These calculated values have been blurred a little, so none is exact.

Question: For phosphorus substituted for nitrogen at the interface of Al₀.₂₅Ga₀.₇₅N grown on GaN(0001) (2.85×10¹⁴ atoms/cm²), what is the segregation energy (from the interior of GaN) in approximate DFT (r2SCAN)? Answer: -0.03 eV.
For reference, the approximate DFT (r2SCAN) shift of the band offsets (Ge less Si) for Pb incorporated on Ge or Si sites at the boundary between the Ge layer and the underlying Si(110) (1.59×10¹⁴ atoms/cm²) is about 0.00 eV.
According to approximate hybrid DFT (HSE06), the segregation energy (from the interior of GaN) for O in place of N at the interface of AlN on GaN(0001) (2.85×10¹⁴ per cm²) equals 0.16 eV.
For the energy relative to the main interface site (in place of Si, in the interior of Si0.75Ge0.25) of Al in place of Ge or Si at the interface of Si0.75Ge0.25 on Si(110) (1.19×10¹⁴ per cm²) (remark: the alloy is an ordered stand-in), approximate hybrid DFT (HSE06) yields about 0.0 eV.
In approximate r2SCAN+rVV10 with HSE06 band edges, the electron barrier from the lower sheet into the upper associated with a vertical WSe₂/PbBi₂Te₄ heterostructure of monolayers is 1.51 eV.
Using approximate DFT (r2SCAN), we find that the unrelaxed work of separation for Al₂O₃ with a largely disordered AuCa overlayer, interfacial oxygen 2 nm⁻² (remark: a learned potential made the glass) is about 2.75 J/m².
The approximate DFT (r2SCAN) metastable transition level above valence band (0/-1) for a Lu_Hf-Cuᵢ pair in m-hafnia is about 4.50 eV.
According to approximate PBE0, the binding energy (positive if they attract) (Al_Zn(+1) + Al_Zn(+1) → Al_Zn–Al_Zn(+2)) for an Al_Zn-Al_Zn pair in wurtzite zinc oxide (P6₃mc, hexagonal) equals -0.7 eV.
The unrelaxed work of separation that approximate DFT (r2SCAN) assigns to crystalline Ru3Re on amorphous Al2O3 (remark: a learned potential made the glass) is 1.0 J/m².
The short answer is that the approximate DFT (r2SCAN) transition level above valence band (+1/-1) for a P_Ge-S_Ge pair in diamond-cubic germanium (remark: at or just beyond a band edge in HSE06) is about 0.00 eV.
The approximate DFT (r2SCAN) functional places the energy relative to the main interface site (in place of As, in the third atomic layer of GaAs) for antimony substituted for arsenic at the interface of AlAs grown on GaAs(001) (1.56×10¹⁴ atoms/cm²) at 0.0 eV.
